KMgF3(110) [Pm-3m] grown on Al(100) [Fm-3m]
functional: ML-r²SCAN+rVV10
remark: this method failed a lab check
work per unit area to separate the interface into two free surfaces: 0.69 J m⁻²

PbClF(001) [P4/nmm] grown on TaC(100) [Fm-3m]
functional: ML-r²SCAN+rVV10
remark: this method failed a lab check
work per unit area to separate the interface into two free surfaces: 0.60 J m⁻²

ZrSe3(001) [P21/m] grown on Si(111) [Fd-3m]
functional: ML-r²SCAN+rVV10
remark: this method failed a lab check
work per unit area to separate the interface into two free surfaces: 1.22 J m⁻²

P-31m PbSb2O6(11-20) on Pnma GdGaO3(100)
functional: ML-r²SCAN+rVV10
remark: this method failed a lab check
work per unit area to separate the interface into two free surfaces: 1.91 J m⁻²

Cs2TeCl6(100) [Fm-3m] grown on SiC(111)A [F-43m], lattice match 2
functional: ML-r²SCAN+rVV10
remark: this method failed a lab check
work per unit area to separate the interface into two free surfaces: 0.77 J m⁻²

MnSb(10-10) [P63/mmc] grown on MgWO4(010) [P2/c]
functional: ML-r²SCAN+rVV10
remark: this method failed a lab check
work per unit area to separate the interface into two free surfaces: 0.24 J m⁻²

P42/mnm MgH2(100) on I-42d CuInS2(110)
functional: ML-r²SCAN+rVV10
remark: this method failed a lab check
work per unit area to separate the interface into two free surfaces: 0.78 J m⁻²

TiTc(100) [Pm-3m] grown on MoN(11-20) [P63mc]
functional: ML-r²SCAN+rVV10
remark: this method failed a lab check
work per unit area to separate the interface into two free surfaces: 5.58 J m⁻²

NiSi2(110) [Fm-3m] grown on Rb2HgO2(001) [I4/mmm]
functional: ML-r²SCAN+rVV10
remark: this method failed a lab check
work per unit area to separate the interface into two free surfaces: 0.31 J m⁻²

Pbcn AlTaO4(010) on I41/a BaMoO4(112)
functional: ML-r²SCAN+rVV10
remark: this method failed a lab check
work per unit area to separate the interface into two free surfaces: 1.09 J m⁻²

Cu2CdSnS4(103) [I-42m] grown on SiO2(10-10) [P3221]
functional: ML-r²SCAN+rVV10
remark: this method failed a lab check
work per unit area to separate the interface into two free surfaces: 1.64 J m⁻²

Ag(111) [Fm-3m] grown on TiSb2(112) [I4/mcm]
functional: ML-r²SCAN+rVV10
remark: this method failed a lab check
work per unit area to separate the interface into two free surfaces: 1.59 J m⁻²

NbAs(001) [I41md] grown on NaBr(100) [Fm-3m]
functional: ML-r²SCAN+rVV10
remark: this method failed a lab check
work per unit area to separate the interface into two free surfaces: 0.68 J m⁻²

LiBr(100) [Fm-3m] grown on RbO(001) [Immm], lattice match 2
functional: ML-r²SCAN+rVV10
remark: this method failed a lab check
work per unit area to separate the interface into two free surfaces: 0.14 J m⁻²

R-3m Bi2Te2Se(0001) on R-3c Al2O3(01-12), fit 2
functional: ML-r²SCAN+rVV10
remark: this method failed a lab check
work per unit area to separate the interface into two free surfaces: 0.34 J m⁻²

Co(111) [Fm-3m] grown on Bi2Te2Se(0001) [R-3m]
functional: ML-r²SCAN+rVV10
remark: this method failed a lab check
work per unit area to separate the interface into two free surfaces: 1.16 J m⁻²